Learned estimates of DFT results for known or invented materials (not calculations):

Compound & Theory & Remark & Predicted Tauc optical gap [eV] \\
\hline
amorphous silicon boron zinc oxynitride (Si$_{0.73}$B$_{0.16}$Zn$_{0.11}$O$_{1.041}$N$_{0.513}$) & ML-r²SCAN with HSE06's shift & a learned potential made the glass; this method failed a lab check & 4.95 \\
amorphous Al83Ba17 oxide & ML-r²SCAN with HSE06's shift & a learned potential made the glass; this method failed a lab check & 5.62 \\
a-Se$_{0.49}$S$_{0.42}$As$_{0.05}$Ca$_{0.04}$ & ML-r²SCAN with HSE06's shift & a learned potential made the glass; this method failed a lab check & 1.76 \\
amorphous zirconium aluminum oxynitride (Zr$_{0.74}$Al$_{0.26}$O$_{1.36}$N$_{0.34}$) & ML-r²SCAN with HSE06's shift & a learned potential made the glass; this method failed a lab check & 3.79 \\
a-Ge$_{0.58}$Ca$_{0.19}$Ti$_{0.16}$Al$_{0.07}$O$_{x}$ & ML-r²SCAN with HSE06's shift & a learned potential made the glass; this method failed a lab check & 4.65 \\
amorphous Ti56Hf26Zr18 oxide & ML-r²SCAN with HSE06's shift & a learned potential made the glass; this method failed a lab check & 4.18 \\
a-Te$_{0.72}$Sb$_{0.21}$P$_{0.07}$ & ML-r²SCAN with HSE06's shift & a learned potential made the glass; this method failed a lab check & 0.52 \\
amorphous Si60Al25B15 oxynitride with 6% N & ML-r²SCAN with HSE06's shift & a learned potential made the glass; this method failed a lab check & 6.55 \\
a-Al$_{0.82}$Si$_{0.18}$O$_{x}$ & ML-r²SCAN with HSE06's shift & a learned potential made the glass; this method failed a lab check & 5.79 \\
a-Ti$_{0.68}$Ge$_{0.18}$Nb$_{0.14}$O$_{x}$ & ML-r²SCAN with HSE06's shift & a learned potential made the glass; this method failed a lab check & 4.13 \\
a-Al$_{0.78}$Pb$_{0.22}$O$_{x}$ & ML-r²SCAN with HSE06's shift & a learned potential made the glass; this method failed a lab check & 4.02 \\
a-Ti$_{0.51}$Zr$_{0.38}$Al$_{0.11}$O$_{x}$ & ML-r²SCAN with HSE06's shift & a learned potential made the glass; this method failed a lab check & 4.21 \\
a-Se$_{0.35}$Te$_{0.31}$Ge$_{0.27}$Zr$_{0.07}$ & ML-r²SCAN with HSE06's shift & a learned potential made the glass; this method failed a lab check & 0.91 \\
a-Zr$_{0.54}$Hf$_{0.31}$Nb$_{0.15}$O$_{x}$ & ML-r²SCAN with HSE06's shift & a learned potential made the glass; this method failed a lab check & 4.49 \\
a-S$_{0.65}$Se$_{0.23}$Si$_{0.12}$ & ML-r²SCAN with HSE06's shift & a learned potential made the glass; this method failed a lab check & 2.09 \\
a-Si$_{0.65}$Na$_{0.22}$Ge$_{0.13}$O$_{x}$ & ML-r²SCAN with HSE06's shift & a learned potential made the glass; this method failed a lab check & 5.62 \\
a-Si$_{0.65}$S$_{0.18}$In$_{0.17}$ & ML-r²SCAN with HSE06's shift & a learned potential made the glass; this method failed a lab check & 1.05 \\
a-Ti$_{0.41}$Si$_{0.27}$Ta$_{0.22}$Zr$_{0.1}$O$_{x}$ & ML-r²SCAN with HSE06's shift & a learned potential made the glass; this method failed a lab check & 4.39 \\
a-Hf$_{0.44}$Zr$_{0.4}$B$_{0.08}$Si$_{0.08}$O$_{x}$ & ML-r²SCAN with HSE06's shift & a learned potential made the glass; this method failed a lab check & 5.31 \\
a-Se$_{0.48}$Nb$_{0.38}$Ga$_{0.14}$ & ML-r²SCAN with HSE06's shift & a learned potential made the glass; this method failed a lab check & 1.96 \\
amorphous hafnium lanthanum oxynitride (Hf$_{0.73}$La$_{0.27}$O$_{0.224}$N$_{1.094}$) & ML-r²SCAN with HSE06's shift & a learned potential made the glass; this method failed a lab check & 2.79 \\
amorphous bismuth silicon oxynitride (Bi$_{0.63}$Si$_{0.37}$O$_{0.474}$N$_{0.807}$) & ML-r²SCAN with HSE06's shift & a learned potential made the glass; this method failed a lab check & 2.55 \\
amorphous Sb17In6Ge8Te69 & ML-r²SCAN with HSE06's shift & a learned potential made the glass; this method failed a lab check & 0.59 \\
amorphous yttrium boron magnesium germanium oxynitride (Y$_{0.38}$B$_{0.29}$Mg$_{0.2}$Ge$_{0.13}$O$_{1.102}$N$_{0.242}$) & ML-r²SCAN with HSE06's shift & a learned potential made the glass; this method failed a lab check & 4.57 \\